## TlAgKBr3 [P21/m]
ML-r2SCAN+rVV10 results
m_h: 2.7 mₑ